Estimated by a model fitted to DFT

Task: estimate the ML-predicted HSE06 result for the Mn_i-Si_i pair in diamond cubic Si in Fd-3m.
Answer: energy gain upon Mn_i(+1) + Si_i(0) → Mn_i–Si_i(+1) 2.3 eV

Task: estimate the surrogate HSE06 result for an interstitial N atom directly beside the Ca_Ga substitutional defect in wurtzite GaN in P63mc.
Answer: complex binding energy for total charge +1 1.38 eV